ML-HSE06 hybrid DFT gives VMg$_{2}$AcN$_{4}$ in P$\bar{4}$2$_{1}$m, no. 113 an estimated band gap E$_{g}$ of 2.94 eV.